# Properties predicted by machine learning for possibly hypothetical materials (not first-principles results)

Task: estimate the ML-r2SCAN+rVV10 result for Li₂Ga₂SiHgSe₄S₄ (I-4).
Answer: Young's modulus 44 GPa

Task: estimate the ML-r2SCAN+U result for CoLi2Sc3(PO4)6 (P1).
Answer: Young's modulus 91 GPa

Q: What does ML-r²SCAN give for Mn₄Fe₂Cu₁₅Au₃ (P4/mmm)?
A: The Young's modulus is 136 GPa.

Q: What does ML-r2SCAN+rVV10 give for SnPtSe₃ (P2₁/m)?
A: The Young's modulus is 52 GPa.

Task: estimate the ML-r²SCAN result for Fe₆Nb₃Ag (P2₁/m).
Answer: Young's modulus 155 GPa

Q: What does ML-r²SCAN give for Ti₉Hg₂B₁₆ (P-3m1)?
A: The Young's modulus is 361 GPa.

Q: What does ML-r²SCAN give for SrMgIn2 (P4/mmm)?
A: The Young's modulus is 56 GPa.

Task: estimate the ML-r2SCAN+rVV10 result for La8YSiC4N4O2 (R3m).
Answer: Young's modulus 164 GPa